Machine-learning estimates, not calculations

ML-predicted r2SCAN+rVV10 gives the Fddd TiSi2(001)/I4/mmm HfH2(112) interface an ideal work of separation (W_sep) of 2.67 J/m2.